monoclinic ordered In₁.₇₅Ga₀.₂₅Se₃ (C2/c, No. 15) by ML-r²SCAN => static dielectric constant 15.8
rhombohedral CN₂OSr₂ (R3̄m, No. 166), Zn dopant on an O site by ML-DD-RSH-CAM (remark: further charges may be stable) => transition level above valence band (0/-1) 4.68 eV
hexagonal WSe₂(0001) covered by rhombohedral AlF₃(011̄2) by ML-r²SCAN+rVV10 with HSE06 band edges => valence offset (film less substrate) -7.25 eV
cubic CuAu₃(100)/trigonal La₂O₂S(0001) interface by ML-r²SCAN+rVV10 (remark: this method failed a lab check) => work of separation 1.12 J/m²
monoclinic AgKO₆P₂ (P2₁/c, No. 14) by ML-r²SCAN => electron effective mass 0.58 m_e
AlAsSb (Sb content 87.5%)/InGaAs (In content 31.25%), strained to GaAs₀.₈₇₅P₀.₁₂₅ (110) by ML-HSE06 + spin-orbit coupling (remark: this method failed a lab check) => electron barrier from the first layer into the second 0.08 eV
Cu24As7PoO31Cl (Cm) by ML-r²SCANh => estimated band gap 0.96 eV
HfZrMnIr (P4/mmm) by ML-r²SCAN => plasma frequency 3.06 eV
rhombohedral F₆GePb (R3̄, No. 148), (0001) facet, from the bulk band edges by ML-r²SCAN => ionization potential 8.23 eV
tetragonal HKNa₂O₂ (I4mm, No. 107), (103) facet by ML-r²SCAN => ionization potential 2.42 eV
tetragonal InPtSc₂ (P4/mmm, No. 123) by ML-r²SCAN => bulk modulus 99 GPa
a-Ni₆₃B₂₆Cu₁₁ by ML-r²SCAN (remark: a learned potential made the glass) => density 8.24 g/cm³
monoclinic GaNbO₄ (C2/m, No. 12), Tb dopant on a Ga site by ML-r²SCAN with HSE06 band edges (remark: further charges may be stable; 4f levels left out) => transition level above valence band (+1/0) 1.19 eV
amorphous Si56Y27Sc17 oxynitride with 6% N by ML-r²SCAN (remark: a learned potential made the glass) => estimated gap with tail states 4.02 eV
monoclinic As₃Fe₃O₁₃Sr (P2₁/m, No. 11), (101̄) facet, from the bulk band edges by ML-HSE => ionization potential 8.07 eV
cubic O₃Y₂ (Ia3̄, No. 206), Ge in an interstitial position by an ML model of the study of a defect (r²SCAN, against HSE06's band edges) (remark: further charges may be stable) => defect's formation energy in mid-gap, under the growth that favours it 3.10 eV
K3Ag2S6O27 (C2/c) by ML-r²SCAN+rVV10 => estimated band gap 0.52 eV
La(001) on a PbO(001) substrate by ML-r²SCAN+rVV10 (remark: this method failed a lab check) => work of separation 0.80 J/m²
GaAs/ZnMgS (Zn content 37.5%), strained to InP (001) by ML-HSE06 + spin-orbit coupling (remark: this method failed a lab check) => hole barrier from the first layer into the second 1.97 eV
triclinic Bi₂O₁₂Sr₂Ti₃Zn (P1, No. 1) by ML-r²SCAN => bulk modulus 91 GPa
tetragonal Mg₂O₄Zn (I4₁/a, No. 88), neutral vacancy on the O sublattice, oxygen chemical potential at its upper limit by ML-r²SCAN+U => formation energy 0.65 eV
tetragonal CuAlS₂(110) covered by rhombohedral MoS₂(0001) by ML-r²SCAN+rVV10 with HSE06 band edges => valence offset (film less substrate) 0.60 eV
tetragonal Cs₂O₉P₂W (I4/mmm, No. 139), (103) facet by an ML model of the study of adsorption in HSE06 (starting from r²SCAN's structures) => adsorption energy of H2O by HSE06 -0.85 eV
Cs2Ca3F8 (C2/m) by ML-r²SCAN => electron effective mass 0.56 m_e